A fitted model's guesses for known or invented materials (not calculations).

[ML-r2SCAN] La4AgAl (P4/mmm): plasma frequency = 3.2 eV
[ML-r2SCAN] glassy 52.8In2O3-30.4ZnO-7.2Nb2O5-9.6WO3 (mol%) (remark: a learned potential made the glass): static dielectric constant = 18
[ML-r2SCAN] Sb2Se5 (P-1), (001) surface: ionization potential = 5.5 eV
[ML-r2SCAN] α-tantalum, Bi at infinite dilution: heat of solution from its element = 0.7 eV
[ML-HSE06] BaTeSeS4 (P21): electronic permittivity = 6.4
[ML-r2SCAN] Mg in Ru at 700 K: free energy of segregation to grain boundaries = -0.6 eV
[ML-r2SCAN+rVV10] Ga4SnAs3 (#215): shear modulus = 25 GPa
[ML-r2SCAN] PbSnTeSe (#160): electronic permittivity by r2SCAN = 25
[ML-r2SCAN] KCaAl2F9 (#20): electron effective mass = 0.6 m_e
[an ML model of a dielectric-dependent hybrid with spin–orbit coupling] KNb0.5Sb0.5O3/Ba0.5Sr0.5Zr0.5Sn0.5O3 heterojunction, coherently strained to (001)-oriented AgTaO3 (remark: this method failed a lab check): electron barrier from the first layer into the second = 2.1 eV
[ML-r2SCAN with HSE06 band edges] SrCa4O5 (#12), chlorine substitutional on oxygen (Cl_O) (remark: further charges may be stable): transition level above valence band (+1/0) = 5.2 eV
[ML-r2SCAN] film of Er5Si3 on ZnO(000-1): interface energy = -5.1 J/m²
[ML-r2SCAN with hybrid band edges] a-GaAlO3/GaN insulator-semiconductor interface (remark: a learned potential made the glass; this method failed a lab check): electron barrier = 1.3 eV
[an ML model of the study of a defect (r2SCAN, against HSE06's band edges)] Zn4V2O9 (#4), tungsten substitutional on vanadium (W_V) (remark: further charges may be stable): defect's formation energy in mid-gap, under the growth that favours it = 0.0 eV
[ML-r2SCAN] Zr3Co7Ni2 (#166): formation energy = -0.2 eV/atom
[ML-r2SCAN] glassy Si0.67Sr0.17Mg0.16O1.386N0.189 (remark: a learned potential made the glass): formation energy = -2.8 eV/atom
[ML-r2SCAN] a-Ni38Au29P33 (remark: a learned potential made the glass; the modulus is about 15% above a fully relaxed glass's): Young's modulus = 76 GPa
[an ML model of the study of adsorption in HSE06+D4 (starting from r2SCAN+rVV10's structures)] Th4Ti5 (C2/m), (100) surface: adsorption energy of O by HSE06+D4 = -3.3 eV
[ML-r2SCAN with HSE06's shift] glassy 46Al2O3-33La2O3-21Y2O3 (mol%) (remark: a learned potential made the glass; this method failed a lab check): estimated Tauc gap = 5.7 eV
[ML-HSE06] Ti4MnZn8Cu3O20 (#46): hole mass = 5 m_e
[ML-r2SCAN+U] BiRhF5 (#14): electron effective mass = 3 m_e
[an ML model of the study of adsorption in HSE06 (starting from r2SCAN's structures)] BCuO2(10-10) slab (#194): adsorption energy of H by HSE06 = 1.1 eV
[ML-r2SCAN] Y2AgAu4Al3 (#115): formation energy = -0.7 eV/atom
[ML-r2SCAN and r2SCAN+rVV10] LaCuTeN (#14): electronic permittivity = 12
[ML-r2SCAN+rVV10] glassy 67Ta2O5-11.6Sc2O3-21.4HfO2 (mol%) (remark: a learned potential made the glass): formation energy = -3.2 eV/atom
[ML-r2SCAN] Ba3As2O(101) slab (#55): ionization potential = 2.1 eV
[ML-r2SCAN+rVV10] glassy 67.5TeO2-24.5La2O3-7.9Al2O3 (mol%) (remark: a learned potential made the glass): density = 5.5 g/cm³
[ML-PBEsol] KHf4Al2N3 (R-3m): shear modulus = 70 GPa
[ML-r2SCAN+rVV10] dinickel germanide (Ni2Ge) (#57), (100) surface: surface energy = 1.7 J/m2
[ML-r2SCAN] Ta3Ag2Ir (#123): shear modulus = 69 GPa
[ML-HSE06 with spin–orbit coupling] In0.8125Ga0.1875As0.6875P0.3125/AlAsSb (87.5% Sb) heterojunction, coherently strained to (110)-oriented GaAs0.25Sb0.75 (remark: this method failed a lab check): hole barrier from the first layer into the second = -0.4 eV
[ML-r2SCAN+rVV10] Cs2PtBrI3 (#38): estimated band gap = 1.7 eV